Surrogate-model predictions

| Formula | Functional | Remark | Work of separation [J/m^2] |
|---|---|---|---|
| tetragonal AgAlS2(101) with a fcc Cu(111) overlayer | estimated r²SCAN+rVV10 | this method failed a lab check: work of separation | 1.45 |
| Rh(111)–NiSi(011) interface | estimated r²SCAN+rVV10 | this method has passed no lab check, and failed one on pairs that react | 4.38 |
| cubic CuI(110) with a zircon-type TbVO4(110) overlayer | estimated r²SCAN+rVV10 | - | 0.37 |
| orthorhombic AuSn4(110) with a cubic Mo3Si(110) overlayer | estimated r²SCAN+rVV10 | - | 3.45 |